V2MgO4 (I41/amd, No. 141)
functional: ML-r²SCAN
conduction-band effective mass parallel to the ab plane: 4 m_0

PtFe2As2O8 (P21/c, No. 14)
functional: ML-r²SCAN+U
E(VB) − E(VB−1) in the spin channel of the valence-band maximum: 0.00 eV

FeSn3Au4Y2 (P-4m2, No. 115)
functional: ML-r²SCAN
ρλ along the most favorable axis: 19 ×10⁻¹⁶ Ω m²

Rb2CdGeS4 (P-1)
functional: ML-r²SCAN+rVV10
hole eff. mass (c direction): 3 m_0

Au3AcF12 (R-3c, No. 167)
functional: ML-r²SCAN
basal-plane hole effective mass: 13 m_0

Ba5Sn6Pb5F (P4mm)
functional: ML-r²SCAN
intensity reflection coefficient at 450 nm: 54 %

Co3MnCrB (P6/mmm, No. 191)
functional: ML-r²SCAN
stiffness coefficient c44: 80 GPa

amorphous Al66Si19La15 oxide
functional: ML-r²SCAN with HSE06's shift
remark: a learned potential made the glass; this method failed a lab check
refractive index at 633 nm: 1.70

LiLa3Ga2O9 (P-3m1)
functional: ML-r²SCAN+U
ρλ along the most favorable axis: 29 ×10⁻¹⁶ Ω m²

ordered GeSe0.5S1.5 (Pm, No. 6)
functional: ML-r²SCAN+rVV10 and r²SCAN
energy harvesting figure of merit in the optimum orientation: 0.2 GPa

ZnS (zinc(II) sulfide) (P63mc, No. 186), C incorporated on the S sublattice, at the chemical potential limit most favorable to the defect
functional: ML-r²SCAN with HSE06 band edges
remark: further charges may be stable
E_f(q = -1, E_F = E_VBM): 5.2 eV

SnMgSbP (I212121, No. 24), 300 K
functional: ML-r²SCAN+rVV10
polycrystalline lattice thermal conductivity (100 nm grain size): 3.3 W m-1 K-1

Mg3Ge2N2 (P21/m, No. 11)
functional: ML-r²SCAN+rVV10
DOS at the Fermi level: 0.10 per eV per atom

YAgCuF6 (P42nm)
functional: ML-r²SCAN
refractive index n: 1.63

Yb5Fe5Mn5Na3 (I-4m2, No. 119)
functional: ML-r²SCAN
atomisation energy per atom: 2.9 eV atom⁻¹

OV3Cu4 (I4/mmm)
functional: ML-r²SCAN
intensity reflection coefficient at 450 nm: 52 %